Estimates, from a fitted model

# ML-estimated Debye temperature Θ_D [kelvin]; ML-estimated bulk modulus K [GPa]; ML-estimated Young's modulus [GPa]
I4/mmm BaAs2Ir2 is 240 83 121
Ba0.9Y0.1 is 112 10.1 14.2
Ge7H3 is 276 31.2 54
ReCo2 is 467 277 360
MgScCu4 is 347 104 128
Sr2ScGaS5 is 312 56 74
CaMn3P3 is 389 74 126
Yb2FeC4 is 332 114 138
Pm-3m Al1.01Co0.495Ni0.4851Ba0.0099 is 535 160 214
ordered Ba0.5Ca1.5Si is 295 36.7 54
GeRu2F is 324 170 175
WCuFeCoNi is 348 206 227
YGa5Fe is 374 93 142
Ho7Pt2Se2 is 205 79 87
Ga2Os is 408 197 267
LuB is 361 113 183